| crystal | symmetry | functional | result |
|---|---|---|---|
| Cd2Cu3Re3Ag4Mo25 | Amm2 | ML-r2SCAN | energy change from FM to the most stable non-FM ordering -2 meV per magnetic atom |
| hexagonal GaCdBa | P-62m, No. 189 | ML-r2SCAN | volume 29 Å³ per atom |
| rhombohedral Mn2B3TaP6O24 | R3, No. 146 | ML-r2SCAN+U shifted to the HSE06 gap | RI at 589 nm 1.7 |
| CuAs4Se4S6 | C2/m | ML-r2SCAN+rVV10 | energy separation between the two highest valence bands 0.15 eV |